Estimates for ideal, clean interfaces

Q: What does ML-predicted r²SCAN+rVV10 give for AlN(0001)A covered by CaZn2As2(0001)?
A: The ideal work of separation is 1.94 J/m2.